Predictions of a model fitted to DFT for materials that may not exist (not calculations):

At the ML-r2SCAN+rVV10 level, In3 Ni1 Zr2 (R-3m) shows a formation enthalpy of -0.33 eV/atom.